In Ca6Gd3Mo2P3O24, ML-estimated bulk modulus B is 110 gigapascals.